{"compound": "(Ta₂O₅)₀.₄₉₂(ZrO₂)₀.₃₈₇(Nb₂O₅)₀.₁₂₁ glass", "method": "ML-r2SCAN with HSE06's shift", "remark": "a learned potential made the glass; this method failed a lab check", "estimated Tauc gap [eV]": 4.51}
{"compound": "amorphous Nb37Zr35Ta28 oxide", "method": "ML-r2SCAN with HSE06's shift", "remark": "a learned potential made the glass; this method failed a lab check", "estimated Tauc gap [eV]": 4.37}
{"compound": "In₂₁As₃₆Se₄₃ glass (at.%)", "method": "ML-r2SCAN with HSE06's shift", "remark": "a learned potential made the glass; this method failed a lab check", "estimated Tauc gap [eV]": 1.14}
{"compound": "Ti₄₀As₇Se₅₃ glass (at.%)", "method": "ML-r2SCAN with HSE06's shift", "remark": "a learned potential made the glass; this method failed a lab check", "estimated Tauc gap [eV]": 1.98}